Q: What does ML-DFT-r2SCAN give for orthorhombic zirconium ruthenium germanide (Zr2RuGe6) [C222, no. 21]?
A: The shear modulus is 89 GPa.

Task: estimate the ML-DFT-r2SCAN result for AlLu on amorphous HfO2 (remark: a learned potential made the glass).
Answer: W_sep (unrelaxed) 3.3 J/m2

Q: What does ML-r2SCAN+rVV10 give for a hafnium ditelluride contact to single-layer tungsten disulfide?
A: The Wad (unrelaxed) is 0.3 J/m2.

Task: estimate the ML-DFT-r2SCAN result for aluminum nitride (10-10) covered by Ag3Sn.
Answer: interfacial energy σ 1.9 J/m2

Q: What does ML-DFT-r2SCAN give for Sr3LaPt8 [R3m]?
A: The compression modulus is 137 GPa.

Task: estimate the ML-r2SCAN+rVV10 result for an AgMg(110)/nickel disilicide (110) (fluorite structure) stack (remark: this method failed a lab check).
Answer: work of separation (WoS) 2.1 J/m2

Task: estimate the ML-DFT-r2SCAN result for monoclinic Mg-Rh-Cu compound MgRh2Cu [C2/m, no. 12].
Answer: shear modulus 69 GPa

Q: What does ML-DFT-HSE06 give for a vanadium-on-Sc substitution in cubic scandium oxide (Sc2O3) [Ia-3, no. 206] (remark: further charges may be stable)?
A: The ε(+1/0) − Ev is 2.6 eV.